formula & space group & functional & compression modulus [GPa] \\
\hline
monoclinic Ca2Be4O5 & No. 5 & ML-r2SCAN+U & 129 \\
rhombohedral ScInTe2 & No. 166 & ML-r2SCAN+rVV10 & 38 \\
Ti2MoAu & P63/mmc & ML-r²SCAN & 170 \\
trigonal Sr2Fe(SeO3)2Cl2 & No. 162 & ML-r2SCAN+U & 51 \\
monoclinic Ca2Mg3CdNiS7 & No. 7 & ML-r²SCAN & 59 \\
tetragonal La3RhIn3Si2 & No. 115 & ML-r²SCAN & 72 \\
triclinic TlV2SbO8 & No. 2 & ML-r2SCAN+rVV10 & 38 \\
rhombohedral Ag2HgO2 & No. 166 & ML-r²SCAN & 68 \\
tetragonal Hf2Sn & No. 140 & ML-r²SCAN & 121 \\
tetragonal Hf5Cu10Si6Te4 & No. 99 & ML-r²SCAN & 77 \\
cubic GdCr2Al20 & No. 227 & ML-r²SCAN & 95 \\
Nb3Ni2PdZn3 & P-62m & ML-r²SCAN & 181 \\
tetragonal VGa2Y & No. 123 & ML-r²SCAN & 85 \\
tetragonal Hf2ZrSi2 & No. 127 & ML-r²SCAN & 147 \\
triclinic Pd5PtAuAl18 & No. 2 & ML-r²SCAN & 123 \\
Ba11SiRh3F2 & P63/mmc & ML-r2SCAN+rVV10 & 20 \\